The following values are all machine-learning estimates of the named functional's results, rather than calculations or measurements. Some random noise has been added.

The surrogate HSE06 hybrid DFT result for the association energy (energy released on pairing, with all species neutral) of substitutional Br on the Se site and an extra Ta atom on the monolayer in adjacent positions in the 1L-WSe₂ lattice is about 2.5 eV.
The work of separation after relaxation for Rh(001) bonded to In₂O₃(110) (bixbyite structure) with an amount of S equivalent to 3/4 ML in between (remark: not checked against measurements), according to surrogate r2SCAN meta-GGA, is 0.2 J/m².
The table lists the surrogate r2SCAN meta-GGA segregation energy (energy change on moving the dopant from inside the semiconductor to its most stable interface site) for the Hf/Ge(110) heterointerface hosting S on the Ge sublattice (remark: an idealized interface) as -2.9 eV.
Evaluating the impurity-modified work of separation for Sn(100) deposited over 0.83 ML of O on OsB₂(210) (ruthenium diboride structure) (remark: this method has passed no lab check, and failed one on pairs that react) with surrogate r²SCAN+rVV10 gives about 2.00 J/m².
Note on Pd-terminated PdCoO₂(0001) (delafossite structure) coated with Ru(0001), with 6.3 atoms of S per square nanometre at the boundary (remark: not checked against measurements): relaxed work of adhesion with surrogate r2SCAN meta-GGA is 2.30 J/m².
Turning to Ag(001) on ZnO(10-10) (wurtzite structure) with C at a dose of 7.0e14 cm^-2 where the two meet (remark: not checked against measurements), the surrogate r2SCAN meta-GGA relaxed adhesion energy (work per area to split the interface, minimized over which surface keeps the impurity) amounts to 0.04 J/m².
The predicted binding energy (positive if they attract) (between neutral defects) for a substitutional carbon impurity at the beryllium site next to a cobalt interstitial defect in wurtzite beryllium monoxide (P6₃mc, #186), using surrogate HSE06 hybrid DFT, is 2.9 eV.
Surrogate r²SCAN+rVV10 work of adhesion (energy per area to part the interface into relaxed surfaces, leaving the impurity where the energy is lower) for the Ce(111)/PtCoO₂(11-20) (delafossite structure) interface after the addition of 10.4 C atoms per square nanometre (remark: this method has passed no lab check, and failed one on pairs that react): about 2.0 J/m².
With exchange and correlation described by surrogate HSE06 hybrid DFT, the complex binding energy for neutral pair from neutral constituents (> 0 is attractive) for Ni on Cu's site next to interstitial Mo in Cu2O (Pn-3m) is about 1.26 eV.
Note on Sc on Al's site next to interstitial Pt in rhombohedral LaAlO3 (R-3c): complex binding energy for neutral defects (isolated defects minus complex) with surrogate HSE06 hybrid DFT is 0.6 eV.
